amorphous SiO2/HfO2 with an oxide layer of 50% C and 50% Po by ML-r2SCAN meta-GGA (remark: a learned potential made the glass; this method failed a lab check; the HfO2 is largely crystalline) -> ΔV_th -1.01 V
ZrAgSi2 (zirconium silver silicide) [R32, rhombohedral] by ML-PBEsol + spin-orbit coupling -> resistivity ρ at 300 K 26 μΩ-cm
B2As3S2 [P3, trigonal] by ML-r²SCAN+rVV10 (remark: without LO-TO splitting) -> maximum zone-center phonon frequency (no LO-TO splitting) 932 cm^-1
Bi2BaB4O10 [P21/c, monoclinic], phosphorus in an interstitial position, growth conditions most conducive to defect formation by ML-r²SCAN with HSE06 band edges (remark: further charges may be stable) -> formation energy for E_F in the middle of the band gap 4.4 eV
MgPd3Fe8O16 [R3m] by ML-HSE06 hybrid DFT -> estimated energy band gap 1.6 eV
amorphous Ge0.6Zn0.4O1.37N0.15/3C-SiC interface by ML-r²SCAN with hybrid band edges (remark: a learned potential made the glass; this method failed a lab check) -> conduction band offset (Ge0.6Zn0.4O1.37N0.15 minus 3C-SiC) 0.3 eV
KSrScBr6 (potassium strontium scandium bromide) [P-31c, trigonal], (0001)-oriented surface by ML-r²SCAN+rVV10 -> specific surface energy 0.2 J/m²
Sn22H32CuF2Cs4O6 [P-1] by ML-r²SCAN+rVV10 -> heat of formation -0.4 eV per atom
WDyO4Br [C2/m, monoclinic] by ML-r2SCAN meta-GGA -> heat of formation -2.8 eV per atom
amorphous Ga0.48S0.52 by ML-r²SCAN+rVV10 (remark: a learned potential made the glass) -> E 56 GPa
RaTiF6 [R-3m] by ML-HSE06 hybrid DFT -> high-frequency relative permittivity 2.4
Ni-Pd-Cu compound Ni4Pd3Cu [P4mm, tetragonal] by ML-r2SCAN meta-GGA -> rigidity modulus 70 GPa
Co-Ir-In compound Co3Ir4In [P4/mmm, tetragonal], (1 1 2)-oriented surface by an ML model of the study of adsorption in HSE06+D4 (starting from r²SCAN's structures) -> ΔE_O* (HSE06+D4) 0.1 eV
Na2CdBr4 (sodium cadmium bromide) [I4/mmm, tetragonal] by ML-r²SCAN and r²SCAN+rVV10 -> static dielectric constant κ 11
Ag(111)–ZnTiO3(10−14) interface by ML-r²SCAN+rVV10 with HSE06 band edges -> Schottky barrier Φ_n 1.3 eV
AlZn2Ga3S8 [I-42m] by ML-r2SCAN meta-GGA -> high-frequency dielectric constant ε_∞ (r2SCAN) 5.4